Approximate values from a learned model (not first-principles results)

crystal & symmetry & method & result \\
\hline
monolayer GaTe contacted by Zr(0001) & - & ML-r²SCAN+rVV10 & unrelaxed W_sep 2.22 J m⁻² \\
Ni27ZnSi26 & Pm-3m, no. 221 & ML-r²SCAN & K0 190 GPa \\
Ru2TiSc & P4/mmm, no. 123 & ML-r²SCAN+rVV10 & rigidity modulus 90 GPa \\
amorphous Sb27As21Se52 & - & an ML model of a learned potential & density 4.89 g/cm^3 \\
VSi2B2O8 & P-3, no. 147 & ML-r²SCAN+U & effective hole mass 26.6 m_0 \\
Ca3Sc4Cr3Ga3Cu7 & P-4m2, no. 115 & ML-r²SCAN & ΔEf -0.21 eV per atom \\
Y2Pd2Tl & Cmmm, no. 65 & ML-r²SCAN, quasi-harmonic to first order & average linear CTE at room temperature (r2SCAN) 13.7 ×10⁻⁶ K⁻¹ \\
CuAu(101) on top of BaO-terminated BaZrO3(001) & - & ML-r²SCAN+rVV10 with HSE06 band edges & n-type barrier height 2.30 eV \\